Estimates, from a fitted model

In addition, the ML-estimated index n of Te<sub>3</sub>SiGe is 4.09.
We note that Zn<sub>3</sub>CuO<sub>4</sub> has an ML-estimated refractive index of 2.1.
RT ML-estimated refractive index of TmAsO3: 2.04